| crystal | space group | method | ρ(300 K) [uOhm cm] |
|---|---|---|---|
| ZrSiN | P4/nmm | ML-r²SCAN | 20.0 |
| La4Pr2Zn2SnRu6 | Pmmm | ML-r²SCAN | 64 |
| RhZn | Pm-3m | ML-r²SCAN | 4.7 |
| intermetallic WCo2Zn | Fm-3m | ML-r²SCAN | 27.5 |
| palladium indium selenide Pd8InSe2 | Cm | ML-r²SCAN | 59 |
| calcium zinc arsenide Ca8Zn3As3 | I-43d | ML-r²SCAN | 137 |
| lanthanum zirconium nitride LaZr2N3 | P-3m1 | ML-r²SCAN | 24.6 |
| intermetallic La2Au2In | P4/mbm | ML-r²SCAN | 71 |
| vanadium boride V5B6 | Cmmm | ML-r²SCAN | 12.4 |
| intermetallic TiAlZn2Sn4 | Pm | ML-PBEsol+SOC | 36.0 |
| scandium carbide Sc6C5 | C2/m | ML-PBEsol | 53 |
| intermetallic HfTiIn2 | Cmcm | ML-r²SCAN | 52 |
| sodium copper sulfide NaCu4S4 | P-3m1 | ML-r²SCAN | 26.4 |
| Cr7CdAs16 | I4/mmm | ML-r²SCAN | 97 |
| intermetallic PtCuIn | P4/nmm | ML-r²SCAN | 7.5 |
| Bi2PN | P-1 | ML-r²SCAN | 54 |
| manganese germanide MnGe2 | Fddd | ML-PBEsol+SOC | 73 |
| intermetallic MnRh3 | I4/mmm | ML-PBEsol | 31.0 |
| iron aluminum boride Fe5AlB4 | Pmmm | ML-r²SCAN | 36.7 |
| barium rhodium tin germanide BaRhSnGe | P4/nmm | ML-PBEsol | 27.7 |
| Ge2SbSe3 | P2_1/m | ML-r²SCAN | 101 |
| intermetallic Cu3Co2Sn4 | C2/m | ML-r²SCAN | 26.3 |
| Mg4SbHg | Pmc21 | ML-r²SCAN | 30.6 |
| Ti15Ga4GeB4 | Pmmm | ML-r²SCAN | 105 |